Machine-learning estimates, not calculations

Calculations on a boron-for-silicon substitution complexed with a tungsten-for-carbon substitution (BSi–WC) in 4H-carborundum with surrogate DFT-HSE06 (remark: shallow levels aren't counted) yield a (1+/0) thermodynamic transition level above the valence band edge of 2.39 eV.
With ML-DFT-HSE06, we obtain for a barium-for-lanthanum substitution complexed with a calcium-for-lanthanum substitution (BaLa–CaLa) in A-lanthanum sesquioxide a pairing energy (neutral defects, energy released on pairing) of 0.68 eV.
With estimated DFT-HSE06, we obtain for an arsenic-for-nitrogen substitution complexed with a germanium-for-boron substitution (AsN–GeB) in h-boron nitride (P6_3/mmc) a pairing energy (Fermi energy at mid-gap, energy released on pairing) of 0.55 eV.
With surrogate DFT-HSE06, we obtain for a calcium-for-hafnium substitution complexed with a nitrogen interstitial defect (Ca_{Hf}–N_{i}) in monoclinic hafnium(IV) oxide (remark: shallow levels aren't counted) a (1−/3−) thermodynamic transition level above the valence band edge of 3.22 eV.